# Predictions of a model fitted to DFT (not simulated directly)

Q: What does ML-HSE give for monoclinic Y2CaPo4 [C2/m]?
A: The estimated E_gap is 1.25 eV.

Q: What does ML-HSE give for rhombohedral AmLi3S3 [R-3]?
A: The estimated E_gap is 1.75 eV.

Q: What does ML-HSE give for monoclinic Bi2Sn2O7 (bismuth pyrostannate) [P21/m]?
A: The estimated E_gap is 3.28 eV.

Q: What does ML-HSE give for RhRuGe [F-43m]?
A: The estimated E_gap is 0.00 eV.

Task: estimate the ML-HSE result for triclinic Eu2(C2O4)(HTaO3)2·4H2O [P-1].
Answer: estimated E_gap 2.77 eV

Q: What does ML-HSE give for monoclinic NiGa3VHf2Cs2O12 [C2/m]?
A: The estimated E_gap is 3.31 eV.

Q: What does ML-HSE give for triclinic Bi16TiPt11O49 [P1]?
A: The estimated E_gap is 1.78 eV.

Q: What does ML-HSEsol give for triclinic Zn30OTe24Se5 [P1]?
A: The estimated E_gap is 1.64 eV.